{"formula": "CdSi9Ge3C4N22", "sg": "P4/nmm", "xc": "ML-r2SCAN shifted to the HSE06 gap", "theoretical maximum power conversion efficiency of a 0.5 μm thick solar cell from direct absorption [%]": 0.0}
{"formula": "PdSnS3", "sg": "C2/m", "xc": "ML-r2SCAN+rVV10", "atomic volume [Å3/atom]": 23.3}
{"formula": "CsO(011) [Immm]/InAs(110) [F-43m] junction", "xc": "ML-r2SCAN+rVV10", "interface dipole [eV]": -2.57}
{"formula": "Zn30In4Sn6B5", "sg": "Fmm2", "xc": "ML-DFT (r2SCAN)", "cohesive energy [eV atom⁻¹]": 2.24}
{"formula": "Mn9AlGe2", "sg": "P6_3/mmc", "xc": "ML-DFT (r2SCAN)", "Fermi-level spin polarization magnitude [%]": 6.4}
{"formula": "ScAu2Ni", "sg": "Pmmn", "xc": "ML-DFT (r2SCAN)", "lightness (L*)": 78.3}
{"formula": "Ca5Ge5Te2Se3S5", "sg": "P-1", "xc": "ML-r2SCAN+rVV10 shifted to the HSE06 gap", "optical anisotropy Δn (589 nm)": 0.91}
{"formula": "ScSeSb", "sg": "F-43m", "xc": "ML-DFT (r2SCAN)", "lowest bulk plasmon energy [eV]": 15.2}
{"formula": "Sc2ZrTiO", "sg": "P4/mmm", "xc": "ML-DFT (r2SCAN)", "ε_2 at 1.25 eV excluding the intraband (Drude) term": 27.7}
{"formula": "Cr3O8", "sg": "C2/m", "xc": "ML-r2SCAN+U", "zero-point vibrational energy (ZPVE) [meV per atom]": 80}
{"formula": "Mg2Pt6B", "sg": "P4/mmm", "xc": "ML-DFT (r2SCAN)", "reflectance at 450 nm [%]": 62.0}
{"formula": "IrAu2Pt", "sg": "P4/mmm", "xc": "ML-DFT (r2SCAN)", "absorption cross section per particle volume (C_abs/V) for a small sphere immersed in water, 700 to 1350 nm [μm²/μm³]": 2.73}
{"formula": "P-62m Pd2Si(0001) on Pa-3 MgSe2(100)", "xc": "ML-r2SCAN+rVV10", "interface dipole [eV]": -0.21}
{"formula": "CsRb3K2I6", "sg": "C2/m", "xc": "ML-r2SCAN+rVV10 shifted to the HSE06 gap", "Abbe's number": 28.1}
{"formula": "Ni5Ge", "sg": "C2/m", "xc": "ML-DFT (r2SCAN)", "ε_2 at 1.25 eV excluding the intraband (Drude) term": 38.7}
{"formula": "μ-Mo6Co7", "xc": "ML-DFT (r2SCAN)", "largest magnetic moment from the spin density integrated over an atomic sphere [Bohr magnetons]": 1.90}
{"formula": "Ta3O2Ru", "sg": "Imma", "xc": "ML-DFT (r2SCAN)", "T_lum (film thickness 10 nm) [%]": 20.1}
{"formula": "Ca5Au2P", "sg": "I4/mcm", "xc": "ML-DFT (r2SCAN)", "Debye characteristic temperature [K]": 222}
{"formula": "HfO(C2O4)", "sg": "R-3m", "xc": "ML-r2SCAN + SOC", "band gap E_g including spin-orbit coupling (r2SCAN) [eV]": 3.66}
{"formula": "Y4Cu2AgS", "sg": "R-3m", "xc": "ML-DFT (r2SCAN)", "absorptive part ε_2 of the interband dielectric function averaged from 800 to 2500 nm": 30.5}
{"formula": "TiIrO4", "sg": "P2/c", "xc": "ML-DFT (r2SCAN)", "vib. free energy (200 K) [meV per atom]": 63.5}
{"formula": "K2MgPdO4", "sg": "I-4", "xc": "ML-DFT (r2SCAN)", "conduction-band effective mass parallel to the ab plane [mₑ]": 5.8}
{"formula": "Ti4Cr4Mo3", "sg": "C2/m", "xc": "ML-DFT (r2SCAN)", "C66 [GPa]": 61.4}
{"formula": "AcGa(PO4)2", "sg": "P-3", "case": "antisite phosphorus on the gallium sublattice", "xc": "ML-r2SCAN with HSE06 band edges", "remark": "further charges may be stable", "transition level ε(0/−) measured down from the CBM [eV]": 0.85}